Estimates for ideal, clean interfaces

monoclinic Pt6Si5(001)/hexagonal Dy(0001) interface / ML-r²SCAN+rVV10 / work of interfacial separation: 4.16 J m⁻²
R-3c Ga2O3(0001) on R-3 Y6WO12(10-11) / ML-r²SCAN+rVV10 / work of interfacial separation: 2.3 J m⁻²
cubic TiC(100)/monoclinic ZrTe3(001) interface / ML-r²SCAN+rVV10 / work of interfacial separation: 0.59 J m⁻²
Ce(111)/rutile-structured MgF2(100) interface / ML-r²SCAN+rVV10 (remark: this method failed a lab check: a work of adhesion's change between two substrates) / work of separation (WoS): 0.64 J m⁻²